ML-DFT (r2SCAN) predicts that AuV on amorphous Al2O3 (remark: a learned potential made the glass) has an unrelaxed W_sep of 1.10 J m⁻².
ML-hybrid DFT (HSE06) gives RbNiH9C2O10 (#2) a high-frequency dielectric constant ε_∞ of 2.34.
ML-DFT (r2SCAN) gives the Sr–Hf antisite pair in Sr3Hf2O7 (#18) (charge: 0) an E_f (close antisite pair) of 3.01 eV.
ML-DFT (r2SCAN) predicts that Ba4Zr3O10 (#139) has a formation energy of -3.51 eV per atom.